Within ML-r2SCAN+rVV10, the (001) surface of Sc<sub>2</sub>Sn<sub>2</sub>O<sub>7</sub> in P4<sub>3</sub>2<sub>1</sub>2 is found to have an ionization potential of 6.4 eV. amorphous W74Ni18Mg8 oxide was studied in ML-r2SCAN+rVV10 (remark: a learned potential made the glass), where its Young's modulus equals 43 GPa. amorphous Hf–Ge (30 at.% Hf and 70 at.% Ge) was studied in ML-r2SCAN+rVV10 (remark: a learned potential made the glass), where its Young's modulus equals 91 GPa. Within ML-r2SCAN+rVV10, fcc Al(100) on top of trigonal La<sub>2</sub>O<sub>2</sub>S(0001) (remark: this method failed a lab check) is found to have a work of separation of 1.0 J/m². Within ML-r²SCAN, the (010) surface of Zn3(BO3)(PO4) in C2/c is found to have an ionization potential of 6.7 eV. Within ML-r²SCAN, Y<sub>4</sub>Rh<sub>3</sub>Pd in P4/mmm is found to have a bulk modulus of 112 GPa. Within ML-r2SCAN+rVV10 with HSE06 band edges, monoclinic MgWO<sub>4</sub>(110) on monoclinic AlNbO<sub>4</sub>(001) is found to have a valence offset (film less substrate) of -0.2 eV. The (100) surface of SnGeI4 in P2/m was studied in ML-r²SCAN, where its surface energy equals 0.1 J/m².